These calculated values have been blurred a little, so none is exact.

In the approximate r2SCAN+rVV10 with HSE06 band edges description of SbI3 on MoTe2, the conduction band lineup (SbI3 measured from MoTe2) is -0.3 eV.
We consider magnesium germanium phosphide (110) [I-42d] deposited on calcium fluoride (111) [Fm-3m], for which the approximate r2SCAN+rVV10 with HSE06 band edges conduction band lineup (MgGeP2 measured from CaF2) is about -3.36 eV.
The E_b (> 0 is attractive) for Fermi energy at mid-gap obtained with approximate HSE06 for Ca on Hf's site next to W on Hf's site in monoclinic HfO2 (P21/c) is 1.25 eV.
For In on Ga's site next to Mg on Ga's site in zinc-blende GaAs (F-43m), the E_b (> 0 is attractive) for neutral defects at the approximate HSE06 level of theory is about -0.1 eV.
Approximate LDA (VASP, on a learned potential's structure) puts the segregation energy normalised per defect for a Σ5(310) grain boundary in Cu with C in hole 1 and C in hole 3 at about -0.2 eV.
